Rough figures, taken from calculations and perturbed at random

Ge (Fd-3m), O in interstitial configuration in the 0 charge state, diamond-cubic / approximate r2SCAN (remark: At the highest saddle the closed shell isn't the lowest electronic state) / diffusion barrier (in all three dimensions): 2.15 eV